Surrogate-model predictions

monoclinic Sc<sub>2</sub>Si<sub>2</sub>O<sub>7</sub>(110) covered by cubic ThN(100) was studied in surrogate r²SCAN+rVV10 (remark: this method failed a lab check: work of separation), where its interfacial work of separation equals 1.38 J/m².
tetragonal Ba<sub>2</sub>ZrO<sub>4</sub>(110) covered by tetragonal Ti<sub>2</sub>N(110) was studied in surrogate r²SCAN+rVV10 (remark: this method failed a lab check: work of separation), where its interfacial work of separation equals 1.88 J/m².
Within surrogate r²SCAN+rVV10, orthorhombic CaBr<sub>2</sub>(010) covered by marcasite-type OsSb<sub>2</sub>(101) is found to have an interfacial work of separation of 0.37 J/m².
Within surrogate r²SCAN+rVV10, rhombohedral PdCoO<sub>2</sub>(0001) covered by orthorhombic Pd<sub>3</sub>S(001) is found to have an interfacial work of separation of 3.4 J/m².